## AcZnIn (P6$_{3}$mc, hexagonal)
ML-r²SCAN results
predicted band gap: 0.00 eV

## ScZnNi$_{3}$Sn$_{3}$ (Amm2, orthorhombic)
ML-r²SCAN results
E$_{form}$: -0.31 eV per atom

## NiCr$_{2}$Se$_{4}$ (P3, trigonal), (10-11) slab
ML-r²SCAN results
work function Φ: 5.38 eV

## Y$_{3}$RhSn (Cmcm, orthorhombic), (170) slab
ML-r²SCAN results
surface formation energy: 1.02 J/m^2

## K5Bi4SbS10 (Cmc21), (310) surface
an ML model of the study of adsorption in HSE06+D4 (starting from r²SCAN+rVV10's structures) results
ΔE$_{ads}$(CO) at the HSE06-D4 level: -0.33 eV

## Tl(0001) on SnO$_{2}$(101) (rutile structure)
ML-r²SCAN+rVV10 results
remark: this method failed a lab check
work of separation (WoS): 1.12 J/m^2

## BePtGa (Cm, monoclinic)
ML-r²SCAN results
E$_{form}$: -0.59 eV per atom

## NaYbIrH$_{6}$ (F-43m, cubic)
ML-r²SCAN results
predicted band gap: 0.08 eV

## Ge$_{32}$Te$_{54}$Se$_{14}$ glass
ML-r²SCAN with HSE06's shift results
remark: a learned potential made the glass; this method failed a lab check
predicted optical band gap (Tauc): 0.63 eV

## TiTaN$_{3}$ (R3c, rhombohedral), Ti$_{\mathrm{i}}$ diffusion, ion charge: 2, path: the easiest
ML-HSE06 on a learned potential's paths results
migration energy: 1.86 eV

## NaLiInBr$_{3}$ (P2$_{1}$/m, monoclinic), temperature: 300
ML-r²SCAN+rVV10 results
average LTC at 300 K excluding isotope scattering, from r2SCAN Boltzmann transport calculations: 0.45 W m⁻¹ K⁻¹

## MoO$_{2}$H$_{2}$ (C2/m, monoclinic)
ML-r²SCAN+rVV10 results
K$_{0}$: 83 GPa

## Sc$_{2}$SnSe (I4$_{1}$/amd, tetragonal)
ML-r²SCAN+rVV10 results
predicted band gap: 0.00 eV

## Ti$_{9}$Ru$_{15}$Ge$_{8}$ (F-43m, cubic)
ML-r²SCAN results
K$_{0}$: 235 GPa

## PuMg (Fm-3m)
ML-GGA-PBEsol results
room-temperature resistivity: 84 μΩ-cm

## Bi$_{3}$Co$_{3}$Cr$_{2}$O$_{12}$ (Ia-3d, cubic)
ML-r²SCAN+U results
E$_{form}$: -1.56 eV per atom

## Sr2Au5Ga4 (Fmmm)
ML-r²SCAN results
predicted band gap: 0.00 eV

## CaPt3Al2 (P6/mmm), (11-20) surface
ML-r²SCAN results
work function Φ: 4.19 eV

## LuBe$_{3}$Cd$_{12}$AgSe$_{17}$ (P6$_{3}$mc, hexagonal)
ML-r²SCAN results
electronic part of the relative permittivity at the r²SCAN level: 6.38

## HfAuSn$_{4}$ (P2/m, monoclinic)
ML-r²SCAN results
plasma frequency: 4.84 eV

## ZnNiGe$_{2}$S$_{2}$O$_{12}$ (P4$_{2}$nm, tetragonal)
ML-r²SCAN+U results
shear modulus of elasticity: 113 GPa

## 33.3Al$_{2}$O$_{3}$-36HfO$_{2}$-30.7ZnO glass (mol%)
ML-r²SCAN with HSE06's shift results
remark: a learned potential made the glass; this method failed a lab check
predicted optical band gap (Tauc): 5.03 eV

## PdCu$_{2}$Ga$_{3}$ (Pmc2$_{1}$, orthorhombic)
ML-r²SCAN results
E$_{form}$: -0.24 eV per atom

## ZnTe/ZnCdSe (Zn fraction 0.3125) (substrate: InP(001))
ML-HSE06 with spin–orbit coupling results
remark: this method failed a lab check
CBM of Zn$_{0.3125}$Cd$_{0.6875}$Se relative to ZnTe: -1.37 eV